Surrogate-model predictions

With estimated r2SCAN+rVV10, we obtain for TiGe2(010) (Fddd) on top of Ta(100) (Im-3m) a work per unit area to separate the interface into two free surfaces of 3.67 J/m2.
Calculations on YSi(010) (Cmcm) on top of Pd3S(111) (Cmcm) with estimated r2SCAN+rVV10 yield a work per unit area to separate the interface into two free surfaces of 3.54 J/m2.
Calculations on CdSe(110) (F-43m) on top of Rb2O(111) (Fm-3m) with estimated r2SCAN+rVV10 yield a work per unit area to separate the interface into two free surfaces of 0.34 J/m2.
Calculations on TaRu(101) (P4/mmm) on top of Re(10-10) (P6_3/mmc) with estimated r2SCAN+rVV10 yield a work per unit area to separate the interface into two free surfaces of 5.29 J/m2.
Calculations on TiSi2(021) (Cmcm) on top of Sn(101) (I4_1/amd) with estimated r2SCAN+rVV10 yield a work per unit area to separate the interface into two free surfaces of 1.51 J/m2.
With estimated r2SCAN+rVV10, we obtain for LaSF(001) (P4/nmm) on top of AlO2H(100) (Pnma) a work per unit area to separate the interface into two free surfaces of 0.34 J/m2.
With estimated r2SCAN+rVV10, we obtain for Hf2Si(001) (I4/mcm) on top of TmIn3(110) (Pm-3m) a work per unit area to separate the interface into two free surfaces of 2.88 J/m2.
With estimated r2SCAN+rVV10, we obtain for P4/nmm LaSF(101) on C2/c Ba2ZnO3(001) a work per unit area to separate the interface into two free surfaces of 0.98 J/m2.
With estimated r2SCAN+rVV10, we obtain for ZrSiSe(001) (P4/nmm) on top of Pt3Ge(112) (I4/mcm) a work per unit area to separate the interface into two free surfaces of 1.12 J/m2.
With estimated r2SCAN+rVV10, we obtain for Hf5Ge3(10-10) (P6_3/mcm) on top of Ni3S2(10-11) (R32) a work per unit area to separate the interface into two free surfaces of 3.34 J/m2.
Calculations on Y2C(0001) (R-3m) on top of GaN(111)A (F-43m) with estimated r2SCAN+rVV10 (remark: this method failed a lab check: work of separation) yield a work per unit area to separate the interface into two free surfaces of 3.66 J/m2.
Calculations on NiMnSb(110) (F-43m) on top of Al(111) (Fm-3m) with estimated r2SCAN+rVV10 yield a work per unit area to separate the interface into two free surfaces of 2.11 J/m2.
Calculations on Ti2GaN(0001) (P6_3/mmc) on top of MoTe2(0001) (P6_3/mmc) with estimated r2SCAN+rVV10 (remark: this method failed a lab check: work of separation) yield a work per unit area to separate the interface into two free surfaces of 1.89 J/m2.
With estimated r2SCAN+rVV10, we obtain for CuInSe2(101) (I-42d) on top of ZrCl2(0001) (R3m) a work per unit area to separate the interface into two free surfaces of 0.2 J/m2.
Calculations on Fm-3m Ni(111) on R-3m RbLuO2(0001) with estimated r2SCAN+rVV10 (remark: this method failed a lab check: work of separation) yield a work per unit area to separate the interface into two free surfaces of 0.57 J/m2.
With estimated r2SCAN+rVV10, we obtain for Co2FeGa(111) (Fm-3m) on top of Ta2Se3(10-1) (P2_1/m) a work per unit area to separate the interface into two free surfaces of 1.65 J/m2.
With estimated r2SCAN+rVV10, we obtain for Nb4AlC3(0001) (P6_3/mmc) on top of WC(10-10) (P-6m2) a work per unit area to separate the interface into two free surfaces of 5.68 J/m2.
With estimated r2SCAN+rVV10, we obtain for Sb(0001) (R-3m) on top of Ba2Bi2O5(10-1) (P2_1/c) (remark: this method failed a lab check: work of separation) a work per unit area to separate the interface into two free surfaces of 0.32 J/m2.
With estimated r2SCAN+rVV10, we obtain for Ir3Si(110) (I4/mcm) on top of Fe4N(100) (Pm-3m) a work per unit area to separate the interface into two free surfaces of 6.91 J/m2.
With estimated r2SCAN+rVV10, we obtain for P-4m2 AlGaAs2(100) [zincblende (110)] on Pm-3m UO3(110) a work per unit area to separate the interface into two free surfaces of 1.44 J/m2.
With estimated r2SCAN+rVV10, we obtain for Ti2GaN(0001) (P6_3/mmc) on top of BaF2(111) (Fm-3m) (remark: this method failed a lab check: work of separation) a work per unit area to separate the interface into two free surfaces of 1.03 J/m2.
With estimated r2SCAN+rVV10, we obtain for AuSn4(001) (Ccce) on top of CaPtF6(01-12) (R-3) (remark: this method failed a lab check: work of separation) a work per unit area to separate the interface into two free surfaces of 0.69 J/m2.
Calculations on NbN(10-11) (P-6m2) on top of Rh2P(100) (Fm-3m) with estimated r2SCAN+rVV10 yield a work per unit area to separate the interface into two free surfaces of 4.78 J/m2.
With estimated r2SCAN+rVV10, we obtain for Ru(10-10) (P6_3/mmc) on top of Pd4Se(001) (P-42_1c) a work per unit area to separate the interface into two free surfaces of 4.12 J/m2.